Estimates for ideal, clean interfaces

At the estimated r2SCAN+rVV10 level, the Bi(0001)–SiO₂(001) (α-cristobalite structure) interface (remark: this method failed a lab check: a work of adhesion's change between two substrates) shows a work of interfacial separation per unit area of 0.6 J/m2. According to estimated r2SCAN+rVV10, Fm-3m Ni(110) on I4/mmm VNi3(101) has an interface separation energy of 5.5 J/m2.